Estimated by a model fitted to DFT

estimated HSE06 run on CuAu-I ordered InGaAs2 (P-4m2), Sb on Ga's site next to a vacancy of As, an ordered alloy finished: fixed-charge binding energy (q = +3) = -0.05 eV
estimated HSE06 run on silicon, Cu_Si-Na_i complex finished: binding energy with pair and constituents neutral = 1.37 eV
surrogate HSE06 run on InGaZnO4 (P2/m), nearest-neighbour configuration of Si substituting for Ga and substitutional Ti on the In site, an ordered alloy finished: binding energy of the neutral pair = -0.21 eV
ML-estimated HSE06 run on beta-Ga2O3 (C2/m), nearest-neighbour configuration of substitutional Sb on the Ga site and Mo occupying one Ga site (remark: shallow levels aren't counted) finished: transition level below conduction band (+1/0) = 0.77 eV